Surrogate-model predictions

{"compound": "orthorhombic TiSi (110)/orthorhombic ZrSi (001) stack", "method": "estimated r²SCAN+rVV10", "work per unit area to separate the interface into two free surfaces [J m⁻²]": 2.63}
{"compound": "Bi (0001) deposited on Hf-terminated HfB2 (0001)", "method": "estimated r²SCAN+rVV10", "remark": "this method has passed no lab check, and failed one on pairs that react", "reversible work per unit area to separate the interface into two free surfaces [J m⁻²]": 1.68}